Compound; Space group; Theory; Remark; Estimated VBM–CBM gap [eV]
aluminium tantalate; C2/m, no. 12; ML-HSE06; -; 5.87
Al1 Na1 S2; Pna2_1, no. 33; ML-DD-r²SCANH with spin-orbit coupling; -; 5.99
Er11 F24 O6 Tl1; P1, no. 1; ML-G0W0 with spin-orbit coupling; 4f levels left out; 5.96
Co4 Nb1 P2; P4_2/mnm, no. 136; ML-HSE06; -; 0.00